Estimated by a model fitted to DFT

[surrogate r2SCAN+rVV10] Fd3̄m ZrMo₂(110)/Fd3̄m La₂Hf₂O₇(110) interface (remark: this method failed a lab check: work of separation): work of separation = 1.4 J/m²
[surrogate r2SCAN+rVV10] Pm3̄m MgAu(110)/P6₃/mmc Re(101̄0) interface: work of separation = 3 J/m²
[surrogate r2SCAN+rVV10] F4̄3m GaN(100)/F4̄3m AlSb(110) interface: work of separation = 2.8 J/m²
[surrogate r2SCAN+rVV10] C2/m Pt3Si(10-1) on Fm-3m Na2S(110) (remark: this method failed a lab check: work of separation): work of separation = 1.4 J/m²